Approximate values from a learned model for real and hypothetical materials:

compound	space group	theory	result
YNd₂O₄	Cmcm	ML-r2SCAN	plasma frequency 2.7 eV
Mn₆Ni₁₆P₇	I4/mmm	ML-r2SCAN	plasma frequency 2.1 eV
Ca₂MgZn₃	Fmmm	ML-r2SCAN	plasma frequency 5.4 eV
Y₃Ta₉Cr₉PbC₄	Fd3̄m	ML-r2SCAN	plasma frequency 1.4 eV
V₂TiGe	Fm3̄m	ML-r2SCAN	plasma frequency 2.8 eV
CuTe₂Se	I4/mmm	ML-r2SCAN+rVV10	plasma frequency 7.3 eV
SrCuBi	P6̄m2	ML-r2SCAN+rVV10	plasma frequency 1.2 eV
Zr₄PN₂S	P6̄m2	ML-r2SCAN	plasma frequency 4.2 eV
Sc₂Rh₂C	R3̄m	ML-r2SCAN	plasma frequency 4.5 eV
Sr₆Zn₁₆Ga₃Au₃	P4₂/mmc	ML-r2SCAN	plasma frequency 3.4 eV
YbAg₄Al₈	I4/mmm	ML-r2SCAN	plasma frequency 4.2 eV
CrPt₄CuGa₂	P4/mmm	ML-r2SCAN, from the Fermi surface	mean plasma frequency 3.5 eV
Ca₃C₂Sn₄	C2/m	ML-r2SCAN	plasma frequency 2.8 eV
Pd3AuSb6Te2	R-3	ML-r2SCAN	plasma frequency 3.6 eV
LaCoAs₂	R3̄m	ML-r2SCAN	plasma frequency 2.5 eV
Sr3CaGa16Fe4	Cm	ML-r2SCAN	plasma frequency 2.3 eV
Gd2TaMnCo14	P-1	ML-r2SCAN	plasma frequency 2.6 eV
Ba₃Zn₆Ga₁₂Si	P3̄m1	ML-r2SCAN	plasma frequency 4.2 eV
Hf3ZrC2	R-3m	ML-r2SCAN	plasma frequency 3.2 eV
LaVN2	I-42d	ML-r2SCAN	plasma frequency 1.6 eV
La₃Rh₃Sn	Cmcm	ML-r2SCAN	plasma frequency 2.7 eV
Mo2CuGa5	Cmmm	ML-r2SCAN	plasma frequency 2.0 eV
FeCoNiAl	F4̄3m	ML-r2SCAN	plasma frequency 6.5 eV
La₇Ni₃	P6₃mc	ML-r2SCAN	plasma frequency 1.8 eV